Estimates, from a fitted model

Columns: ML-estimated Debye characteristic temperature [K]; ML-estimated thermal conductivity λ [W/(m K)]; ML-estimated bulk modulus K [GPa]
HNi₂ (space group I4/mmm, #139), 493 47 190
Nd17Sb15, 229 14 62
K0.15Li0.85SeO2, 302 1.8 32
Cu₂PrRh, 236 25 100
Nb₂PPb, 263 16 140
SmNi₀.₅₈₅Sc₀.₁₉₅Bi₂.₀₈ (space group P4/nmm, #129), 173 9 72
BaSi₅, 404 7.8 75
BaCoAs2Ge, 254 8 56
BiTi₃ (space group Pm3̄n, #223), 210 6.1 100
Cr₂.₆₆Co₁.₅Ni₃.₅C₂, 444 5.1 210
Cr₀.₇₉W₀.₂₁, 514 53 210
Ta₀.₈Zr₀.₂, 232 21 170
CuO₈Si₃Sr, 453 3.2 79
Ga₂KV₃, 304 6.5 62
Ga₂LaPt₃, 292 28 150
Co₂PdSi, 381 31 210
PbSn₂, 152 24 46
YGePd, 302 13 110
ErGaTi₂, 301 11 80
InS₂, 248 2.4 52
CaCu₂P₁.₇Sb₀.₃, 305 12 80
As₂InSe₆Tl, 159 0.56 25
LuAl2Ni5, 385 27 150
ScPd2, 289 33 150
BaCo0.17N3Ni0.83, 292 2.7 68
S₂₂Ti₄Yb₁₁, 286 1.3 71
LuSi₂.₉₃Ni₀.₆₈Ge₀.₂, 453 21 120
Mg₄Si₃Ti, 509 5.7 71
PrSSb (space group P4/nmm, #129), 263 12 72
Mn₆Sr, 313 3.4 68
IrLi₂NiSi₂Ti₂, 473 7.1 140
Si₀.₇₅P₀.₂₅, 504 21 68